Neural-network predictions (not first-principles results):

* Hf3Si2 on AlGaN2(0001): ML-r2SCAN with HSE06 band edges (remark: this method failed a lab check) electron barrier 0.8 eV
* 3C-SiC(001) contacted by WGe2: ML-r2SCAN with HSE06 band edges (remark: this method failed a lab check) electron barrier 0.5 eV
* PtGa2 on AlN(000-1): ML-r2SCAN with HSE06 band edges (remark: this method failed a lab check) electron barrier 2.9 eV
* GaN(000-1) contacted by LaSi: ML-r2SCAN with HSE06 band edges (remark: this method failed a lab check) electron barrier 0.9 eV
* α-Ga2O3(0001) contacted by ZrRuSi: ML-r2SCAN with HSE06 band edges (remark: this method failed a lab check) electron barrier 0.2 eV
* O-terminated diamond(001) contacted by LaGe: ML-r2SCAN with HSE06 band edges (remark: this method failed a lab check) electron barrier 3.8 eV
* CrP2 on AlN(000-1): ML-r2SCAN with HSE06 band edges (remark: this method failed a lab check) electron barrier 2.4 eV
* Ga2AsP(001) contacted by Nb5Si3: ML-r2SCAN with HSE06 band edges (remark: this method failed a lab check) electron barrier 1.0 eV
* 3C-SiC(001) contacted by MgAg: ML-r2SCAN with HSE06 band edges (remark: this method failed a lab check) electron barrier 0.5 eV
* c-BN(110) contacted by TiSb: ML-r2SCAN with HSE06 band edges (remark: this method failed a lab check) electron barrier 3.0 eV
* Ga2AsSb(110) contacted by TiRh3: ML-r2SCAN with HSE06 band edges (remark: this method failed a lab check) electron barrier 0.2 eV
* ScSi on H-terminated diamond(001): ML-r2SCAN with HSE06 band edges (remark: this method failed a lab check) electron barrier 4.4 eV
* InAlP2(001) contacted by ScGa: ML-r2SCAN with HSE06 band edges (remark: this method failed a lab check) electron barrier 0.8 eV
* Ga2AsSb(001) contacted by LaIr5: ML-r2SCAN with HSE06 band edges (remark: this method failed a lab check) electron barrier 0.0 eV
* YIr2 on β-Ga2O3(-201): ML-r2SCAN with HSE06 band edges (remark: this method failed a lab check) electron barrier 0.0 eV
* CdTe(110) contacted by AgZn: ML-r2SCAN with HSE06 band edges (remark: this method failed a lab check) electron barrier 0.3 eV